Surrogate-model predictions

α-BeO, N interstitial defect adjacent to a Be vacancy / ML-estimated hybrid DFT (HSE06) / pair binding energy (Fermi energy at the conduction band edge, positive if bound): -1.58 eV
α-quartz SiO$_2$ (P3$_2$21), H interstitial defect adjacent to a P dopant on an O site / ML-predicted hybrid DFT (HSE06) / pair binding energy ((P$_\text{O}$–H$_\text{i}$) (q = 0) formed from P$_\text{O}$ (q = -1) + H$_\text{i}$ (q = +1), positive if bound): 3.31 eV